crystal & space group & system & functional & result \\
\hline
Li4Ti3Fe3W2O16 & C2 & at 300 K & ML-r2SCAN+U & lattice thermal conductivity without isotope scattering 3.7 W/(m·K) \\
B2 Hf1 O6 Sr1 & R-3 & - & ML-DFT-r2SCAN & isotope-pure κ$_{ph}$ at T = 300 K, averaged over directions (BTE, r2SCAN) 4.9 W/(m·K) \\
ordered LiIn$_{0.125}$Ga$_{0.875}$Te$_{2}$ & P-4 & T = 300 K & ML-r2SCAN+rVV10 & lattice thermal conductivity without isotope scattering 3.5 W/(m·K) \\
Ge6 Hg2 K4 Li6 Se20 Zn3 & I-4 & T = 300 K & ML-r2SCAN+rVV10 & lattice thermal conductivity without isotope scattering 0.51 W/(m·K) \\
C$_{8}$H$_{12}$O$_{3}$ & P-1 & T = 300 K & ML-DFT-r2SCAN & lattice thermal conductivity without isotope scattering 1.67 W/(m·K) \\
Mn3 O8 Ti1 & Amm2 & T = 300 K & ML-DFT-r2SCAN & lattice thermal conductivity without isotope scattering 29.7 W/(m·K) \\
Cs16 Po1 Se16 Te7 & P-1 & T = 300 K & ML-r2SCAN+rVV10 & lattice thermal conductivity without isotope scattering 0.295 W/(m·K) \\
cubic Zn$_{2}$Ti$_{3}$O$_{8}$ & - & T = 300 K & ML-DFT-r2SCAN & lattice thermal conductivity without isotope scattering 8.1 W/(m·K) \\
LiMgPO4 & Pnma & at 300 K & ML-DFT-r2SCAN & lattice thermal conductivity without isotope scattering 5.2 W/(m·K) \\
Ac2MgSe4 & Fd-3m & at 300 K & ML-r2SCAN+rVV10 & lattice thermal conductivity without isotope scattering 2.54 W/(m·K) \\
Ca1 Cu1 F7 In1 & Iba2 & T = 300 K & ML-DFT-r2SCAN & lattice thermal conductivity without isotope scattering 1.31 W/(m·K) \\
Bi2 Sr4 Te1 & I-42d & T = 300 K & ML-DFT-r2SCAN & lattice thermal conductivity without isotope scattering 1.01 W/(m·K) \\